{"compound": "hexagonal yttrium nickel antimonide Y₂NiSb₂", "space_group": "P6₃/mmc", "method": "ML-r²SCAN", "bulk modulus K [GPa]": 81}
{"compound": "triclinic lutetium scandium aluminum oxide Lu₂ScAl₅O₁₂", "space_group": "P1̄", "method": "ML-r2SCAN0", "ε∞": 3.19}
{"compound": "triclinic Y₇TiGaW₇S₃₂", "space_group": "P1", "method": "ML-r2SCAN+U", "formation energy from the elements [eV per atom]": -1.27}
{"compound": "orthorhombic TaAg₃Sb₂MoS₈", "space_group": "Cmcm", "method": "ML-r²SCAN", "shear modulus [GPa]": 21.5}
{"compound": "GaN covered by a-Y₀.₉Zr₀.₁O₁.₁₃N₀.₂₈", "method": "ML-r2SCAN with hybrid band edges", "remark": "a learned potential made the glass; this method failed a lab check", "electron injection barrier [eV]": 1.10}
{"compound": "Hf3Re3S", "space_group": "Fd-3m", "system": "(110) surface", "method": "ML-GGA-PBEsol", "surface energy σ [J/m2]": 2.35}
{"compound": "monoclinic Rh₃Au₂In₂ intermetallic", "space_group": "C2/m", "method": "ML-HSE06", "estimated energy gap [eV]": 0.00}
{"compound": "cubic manganese gallium selenide Mn₅GaSe₈", "space_group": "F4̄3m", "method": "ML-GGA-PBEsol", "shear modulus [GPa]": 19.5}
{"compound": "orthorhombic cesium potassium selenide CsKSe₂ (012) surface", "space_group": "Pmc2₁", "method": "ML-r2SCAN+rVV10", "surface energy σ [J/m2]": 0.30}
{"compound": "In₀.₂₅Ga₀.₇₅As/Al₀.₆₈₇₅Ga₀.₃₁₂₅Sb heterostructure, coherently strained to (001)-oriented GaAs", "method": "ML-HSE06 with spin–orbit coupling", "remark": "this method failed a lab check", "CBO (Al₀.₆₈₇₅Ga₀.₃₁₂₅Sb relative to In₀.₂₅Ga₀.₇₅As) [eV]": 0.29}
{"compound": "SnP3 on c-BN(110)", "method": "ML-r²SCAN", "areal energy density of the interface [J/m2]": 3.49}
{"compound": "triclinic Dy₂(CN₂)NBr", "space_group": "P1", "method": "ML-r²SCAN", "remark": "without LO-TO splitting", "maximum zone-center phonon frequency (no LO-TO splitting) [cm^-1]": 2206}
{"compound": "monoclinic Ga₂TeS₂", "space_group": "Cc", "system": "Mg dopant on a Ga site", "method": "ML-DD-RSH-CAM", "remark": "further charges may be stable", "(+1/0) defect level above the top of the valence band [eV]": 0.23}
{"compound": "non-crystalline Si₀.₅₄Y₀.₂₇La₀.₁₉Ox", "method": "ML-r²SCAN", "remark": "a learned potential made the glass", "static dielectric constant": 11.3}
{"compound": "cubic strontium scandium ruthenium oxide Sr₂ScRuO₆", "space_group": "Fm3̄m", "system": "temp. 300 K", "method": "ML-r²SCAN", "lattice thermal conductivity κl in the absence of isotopic disorder [W/mK]": 5.9}
{"compound": "monoclinic RbAlP₂O₇ (100) surface", "space_group": "P2₁/c", "system": "from the bulk band edges", "method": "ML-r2SCAN+U", "valence band maximum below the vacuum level [eV]": 7.34}
{"compound": "orthorhombic strontium selenide SrSe₃", "space_group": "Aea2", "method": "ML-r²SCAN", "valence-band hole effective mass [m₀]": 0.61}
{"compound": "orthorhombic Fe₃Rh₂Pd₃ intermetallic", "space_group": "Pmmm", "method": "ML-r²SCAN", "estimated energy gap [eV]": 0.00}
{"compound": "interface between Ta(110) and 4H-structured SiC(101̄0)", "method": "ML-r2SCAN+rVV10 with HSE06 band edges", "Schottky barrier Φn [eV]": 1.42}
{"compound": "ZrRu₂/AlN(0001) Schottky contact", "method": "ML-r²SCAN", "areal energy density of the interface [J/m2]": 1.80}
{"compound": "Rb2Mg5P4", "space_group": "Cmcm", "system": "interstitial P", "method": "ML-r2SCAN+rVV10 with HSE06 band edges", "remark": "further charges may be stable", "(0/−1) defect level above the top of the valence band [eV]": 1.23}
{"compound": "F in Cu at 500 K", "method": "ML-r²SCAN", "ΔG_seg at grain boundaries [eV]": -0.97}
{"compound": "Sr5Sc4Se10S3", "space_group": "C2/c", "system": "temperature: 300", "method": "ML-r2SCAN+rVV10", "average lattice thermal conductivity κL at 300 K without isotope scattering (Boltzmann transport equation, r2SCAN) [W/mK]": 1.27}
{"compound": "B in Ni at 750 K", "method": "ML-r²SCAN", "ΔG_seg at grain boundaries [eV]": -1.60}